Machine-learning estimates, not calculations

ML-predicted DFT-HSE06 run on monoclinic gallium oxide, Ga-Ga pair (Ga_{i}–Ga_{i}) finished: binding energy (positive if they attract) (Ga_i(+1) + Ga_i(+1) + 2 e⁻ → Ga_i–Ga_i(0)) = 0.69 eV
surrogate DFT-HSE06 run on GaN (gallium nitride), Sn-N pair (Sn_{Ga}–N_{i}) finished: binding energy (positive if they attract) (Sn_Ga(+1) + N_i(-1) → Sn_Ga–N_i(0)) = 0.68 eV